# Estimates from a network trained on simulations for real and hypothetical materials (not simulated directly)

When hexagonal Sr2PdCuSb2 in P-6m2 is calculated with ML-hybrid DFT (HSE06), the estimated band-gap energy is 0.00 eV.
When Zr3Ir/β-Ga2O3(001) is calculated with ML-r2SCAN with HSE06 band edges (remark: this method failed a lab check), the n-type SBH is -0.07 eV.
When Ni2ZrO5 in Pnnm is calculated with ML-r2SCAN+U, the bulk modulus K is 156 GPa.
We ran ML-DFT (r2SCAN) on the (121) facet of orthorhombic KIn2 in Imma and found that its vacuum work function is 3.01 eV.
We ran ML-r2SCAN+rVV10 on amorphous Nb45Ta27Ti19Ga9 oxide (remark: a learned potential made the glass) and found that its formation energy is -2.91 eV atom⁻¹.
When an orthorhombic AuSn4(001)/cubic HfC(100) stack is calculated with ML-r2SCAN+rVV10 (remark: this method failed a lab check), the work of separation is 1.47 J m-2.
We ran ML-DFT (r2SCAN) on a dilute Sc impurity in face-centered cubic metallic silver and found that its impurity solution energy relative to its pure element is -0.50 eV.
We ran ML-HSE06 + spin-orbit coupling on the interface of AlxGa1−xAs (x = 0.0625) with Ge (substrate: In0.625Ga0.375P(110)) (remark: this method failed a lab check) and found that its VBO (Al0.0625Ga0.9375As − Ge) is -0.63 eV.